Machine-learning estimates, not calculations

baddeleyite (ZrO<sub>2</sub>), silicon at the oxygen position adjacent to lanthanum at the zirconium position | ML-predicted HSE06 hybrid DFT | association energy (neutral pair from neutral constituents, energy cost of separating the pair): 3.03 eV
θ-Al2O3 [C2/m], C on O's site next to Te on O's site | ML-predicted HSE06 hybrid DFT | association energy (neutral pair from neutral constituents, energy cost of separating the pair): 1.38 eV